# Values estimated by a neural network for real and hypothetical materials (not simulated directly)

[ML-r2SCAN+rVV10] Pm-3m YAg(100) covered by Fm-3m ThP(100): interfacial contact potential = -0.62 eV
[ML-r2SCAN+rVV10] R-3m PtCoO2(01-12) covered by P4/nmm ZrS(001): interfacial contact potential = -1.79 eV
[ML-r2SCAN+rVV10] Pnma NiGe(101) on P63/mmc Pt2Si3(0001): interfacial contact potential = 0.40 eV
[ML-r2SCAN+rVV10] I41md TaP(001) covered by P4/mmm PdHg(110): interfacial contact potential = -0.01 eV